Predictions of a model fitted to DFT for known or invented materials:

a-Ta–P–C (8 at.% Ta, 13 at.% P and 79 at.% C) / ML-r²SCAN (remark: a learned potential made the glass; the modulus is about 15% above a fully relaxed glass's) / Young's modulus E 165 GPa